{"formula": "Sn(100) on Zr-ended SrZrO3(010) (orthorhombic perovskite structure)", "xc": "ML-r²SCAN+rVV10 with HSE06 band edges", "electron barrier [eV]": 1.74}
{"formula": "Au(111) on Li3PO4(110) (lithiophosphate structure)", "xc": "ML-r²SCAN+rVV10 with HSE06 band edges", "electron barrier [eV]": 5.44}
{"formula": "Au(111) on ZnWO4(010) (wolframite structure)", "xc": "ML-r²SCAN+rVV10 with HSE06 band edges", "electron barrier [eV]": 1.33}
{"formula": "rock salt-structured LiF(001)–Au(001) interface", "xc": "ML-r²SCAN+rVV10 with HSE06 band edges", "electron barrier [eV]": 6.55}
{"formula": "monazite-structured LaPO4(001)–Al3Sc(111) interface", "xc": "ML-r²SCAN+rVV10 with HSE06 band edges", "electron barrier [eV]": 2.57}
{"formula": "wurtzite-structured ZnO(10−10)–Ru(0001) interface", "xc": "ML-r²SCAN+rVV10 with HSE06 band edges", "electron barrier [eV]": 0.25}
{"formula": "fluorite-structured CeO2(111)–Rh(111) interface", "xc": "ML-r²SCAN+rVV10 with HSE06 band edges", "electron barrier [eV]": 0.90}
{"formula": "CuAu(101) on LaInO3(001) (orthorhombic perovskite structure)", "xc": "ML-r²SCAN+rVV10 with HSE06 band edges", "electron barrier [eV]": 1.90}
{"formula": "RuAl(110) on HfGeO4(001) (scheelite structure)", "xc": "ML-r²SCAN+rVV10 with HSE06 band edges", "electron barrier [eV]": 2.03}
{"formula": "Au(111) on SnO2(101) (rutile structure)", "xc": "ML-r²SCAN+rVV10 with HSE06 band edges", "electron barrier [eV]": 0.12}
{"formula": "M′-fergusonite-structured YTaO4(−111)–CoAl(110) interface", "xc": "ML-r²SCAN+rVV10 with HSE06 band edges", "electron barrier [eV]": 1.72}
{"formula": "fluorite-structured CeO2(110)–Nb(110) interface", "xc": "ML-r²SCAN+rVV10 with HSE06 band edges", "electron barrier [eV]": 0.55}
{"formula": "orthorhombic perovskite-structured LaScO3(100)–Cd(0001) interface", "xc": "ML-r²SCAN+rVV10 with HSE06 band edges", "electron barrier [eV]": 2.28}
{"formula": "B-type pentoxide-structured Ta2O5(110)–Nb(110) interface", "xc": "ML-r²SCAN+rVV10 with HSE06 band edges", "electron barrier [eV]": 0.73}
{"formula": "monazite-structured LaPO4(010)–Cd(0001) interface", "xc": "ML-r²SCAN+rVV10 with HSE06 band edges", "electron barrier [eV]": 3.21}
{"formula": "rock salt-structured CaO(001)–Pt(111) interface", "xc": "ML-r²SCAN+rVV10 with HSE06 band edges", "electron barrier [eV]": 3.37}